1. Sn3Pt2Zn9 (space group Immm): ML-DFT (r2SCAN) first (lowest) plasmon energy 14 eV
2. IrAl2Si (space group P6_3/mmc): ML-DFT (r2SCAN) ħω_p (max) 5.7 eV
3. Ti3MnFe8AgSn3 (space group Ama2): ML-DFT (r2SCAN) S-wave velocity VS 2.6 km/s
4. Mg2AgGa3 (space group Fmmm): ML-DFT (r2SCAN) 450 nm reflectance 74 %
5. Nb2VPt9 (space group P-6m2): ML-DFT (r2SCAN) 450 nm reflectance 61 %
6. Cu2CdSiTe4 (space group P4_2/mcm): ML-r2SCAN+rVV10 and r2SCAN Fröhlich α (holes) 0.23
7. Zn2W3O8 (space group C2/c): ML-hybrid DFT (HSE06) optical reflectivity at photon energies below Eg 0.16
8. Y2MgSi3 (space group P-3m1): ML-DFT (r2SCAN) resistivity × MFP, worst axis 51 ×10⁻¹⁶ Ω m²